Zn₂Ti₃O₈ in C2/m, no. 12, (001) slab by an ML model of the study of adsorption in HSE06 (starting from r2SCAN+rVV10's structures) -> HSE06 ΔE_ads(S) 1.4 eV